Predictions of a model fitted to DFT for materials that may not exist (not calculations).

According to ML-DFT-r2SCAN, monoclinic Mg2Si2N3P(100) in No. 5 has a surface energy σ of 2.01 J m-2.